Estimated by a model fitted to DFT

P on O's site next to a vacancy of Y in cubic Y2O3 in Ia-3 was studied in ML-predicted HSE06 hybrid DFT (remark: shallow levels aren't counted), where its triple acceptor level (2−/3−) above Ev equals 3.88 eV.